Ti₃Ni₁₂Al [P4/mmm, tetragonal] by ML-DFT-r2SCAN -> bulk modulus K 211 GPa
amorphous Nb₀.₀₉Sb₀.₀₉Se₀.₈₂ by ML-r2SCAN+rVV10 (remark: a learned potential made the glass) -> E_form -0.13 eV atom⁻¹